Surrogate-model predictions for possibly hypothetical materials (not calculations)

With ML-r²SCAN, we obtain for CoSn2 on top of AlAs (110) an interfacial energy per unit area (γ_int) of 0.86 J/m².